Estimates, from a fitted model

Columns: ML-estimated Debye temperature [K]; ML-estimated bulk modulus K [GPa]; ML-estimated melting point T_m [K]; ML-estimated thermal conductivity [W/(m K)]; ML-estimated Young's modulus [GPa]
CsMgAs (P4/nmm, tetragonal) 215 23.4 1300 2.30 39.0
Ti(WO4)2 336 79 1600 3.70 90
YB₄Ir₃ (Cmcm, orthorhombic) 368 258 2100 9.8 224
CrSiS₃ 337 40.4 1300 2.78 61
Eu₂Be₆P₅ 469 75 1800 8.4 137
BaPSb 217 38.2 1300 1.11 53
Y₃Cd₇Ru 229 69 1200 16.9 90
SmSc5Sn2 298 64 1800 2.47 99